ML-HSE06 predicts that the (01-1) surface plane of KMgV3Cu4SiO15 (P-1) (from the bulk band edges) has a VBM depth below vacuum of 7.76 eV.

ML-r²SCAN predicts that Cs31Ti8O31 (P1) has a me* of 1.68 mₑ.

ML-HSE06+SOC gives the junction between InAs and InAs0.1875P0.5Sb0.3125 (substrate: InP(110)) (remark: this method failed a lab check) a CBM of InAs0.1875P0.5Sb0.3125 relative to InAs of 0.35 eV.

ML-r²SCAN predicts that K2Li4Ca2PdBr6O22 (P2/c) has a formation energy per atom of -1.04 eV per atom.